Estimates, from a fitted model

# ML-estimated energy gap [eV]; ML-estimated volume per atom [Å³/atom]
FeHgSiSe4 is 1.46 24.0
Cs$_{1.5}$K$_{0.5}$Te is 3.15 50.7
In$_2$FeSe$_{0.7}$S$_{3.3}$ is 1.30 23.0
TcLiO$_4$ is 3.22 13.33
Na$_{2.7}$Li$_{0.3}$InAs$_2$ is 0.98 24.4
monoclinic Mn$_4$Na$_2$P$_4$O$_{15}$ (C2/c, monoclinic) is 5.19 11.81
Cu$_4$Ge$_2$FePb$_2$S$_9$ is 1.56 20.5
hexagonal CrCsRbO$_4$ (P6$_3$, hexagonal) is 2.92 20.3
FeBa$_3$Se$_4$Cl is 1.34 29.8
Ba$_3$Fe$_{0.97}$In$_{0.03}$S$_4$Cl is 1.64 27.5
Ti$_{0.02}$V$_{0.98}$IrSb is 0.43 18.00
AuMgRbS$_2$ is 3.05 25.7
Co0.1Fe1.9O3 is 2.11 10.11
Cd$_{0.24}$Hg$_{2.76}$Te$_2$IBr is 2.06 33.4
tetragonal Eu$_2$Mg$_{0.01}$Zn$_{0.99}$Ge$_2$S$_6$O (P-42$_1$m, tetragonal) is 2.34 22.6
Na$_2$ZnGe$_2$Se$_{4.8}$O$_{1.2}$ is 2.62 24.1
ZrP$_{0.2}$N$_{0.8}$Cl is 2.27 18.46
RbP$_{0.8}$As$_{0.2}$BaO$_4$ is 6.19 16.55
GaSnPSe is 1.00 24.0
Zn3As1.37P0.63 (P42/nmc) is 0.98 19.81
CdIn0.04Al1.96Se4 is 3.01 25.4
TeBr2 is 1.91 33.8
GaN0.63As0.37 is 1.45 14.94
KY(Te2O5)2 is 3.70 16.90